crystal	space group	system	method	remark	result
ScPd$_{9}$Bi$_{2}$	P4/mmm	-	ML-DFT (r2SCAN)	-	Drude plasma energy ħΩ_p 2.77 eV
Mn$_{8}$Cr$_{3}$Ge$_{3}$Sb$_{4}$O$_{32}$	P4mm	-	ML-r2SCAN+U	-	hole effective mass m$_{p}$* 5.4 mₑ
two-layer Sb$_{2}$SeS$_{2}$	-	-	ML-r2SCAN+rVV10	this method failed a lab check	separation energy per unit area 0.287 J/m²
MnP$_{2}$O$_{6}$	C2/c	-	ML-r2SCAN+U	-	hole effective mass m$_{p}$* 15.9 mₑ
MnCoP	Pnma	(100) face	ML-DFT (r2SCAN)	-	γ$_{surf}$ 1.87 J/m²
P-3m1 CaZn2P2(0001) on Aem2 Bi2TeO5(100)	-	-	ML-r2SCAN+rVV10 with HSE06 band edges	-	ΔE$_{v}$ (CaZn$_{2}$P$_{2}$ relative to Bi$_{2}$TeO$_{5}$) 2.31 eV
BiMgVO$_{5}$	P2$_{1}$/c	-	ML-DFT (r2SCAN)	-	estimated energy gap 3.53 eV
AuAl$_{5}$Te$_{8}$	P$\bar{4}$2m	(001) face	ML-r2SCAN+rVV10	-	γ$_{surf}$ 0.29 J/m²
a-Zn$_{0.6}$Er$_{0.4}$O$_{1.2}$ on a 4H-SiC substrate	-	-	ML-r2SCAN with hybrid band edges	a learned potential made the glass; this method failed a lab check; 4f levels left out	conduction band offset (barrier for electrons) -1.11 eV
LaAlN2	P3121	-	ML-DFT (r2SCAN)	-	ε$_{∞}$ (r2SCAN) 6.09
SmTm9Bi2Pt2Zr7Ge2SiO42	C2/m	-	ML-DFT (r2SCAN)	-	modulus of rigidity 97 GPa
Sc$_{2}$Si$_{3}$O$_{9}$	P$\bar{1}$	-	ML-DFT (r2SCAN)	-	K$_{0}$ 142 GPa
Cs$_{3}$Mo$_{2}$N$_{5}$	I4$_{1}$	-	ML-DFT (r2SCAN)	-	estimated energy gap 1.91 eV
K$_{2}$Gd$_{4}$HgTe$_{2}$AsO$_{8}$	P2$_{1}$/c	-	ML-r2SCAN+rVV10	-	modulus of rigidity 26.4 GPa
Y$_{3}$MgAlSe$_{7}$	P6$_{3}$	at 300 K	ML-r2SCAN+rVV10	-	lattice thermal conductivity κ$_{pure}$ of isotopically pure material 1.29 W m-1 K-1
CsKNa$_{2}$Li$_{12}$Si$_{4}$O$_{16}$	I4/m	-	ML-hybrid DFT (HSE06)	-	high-frequency dielectric constant 2.56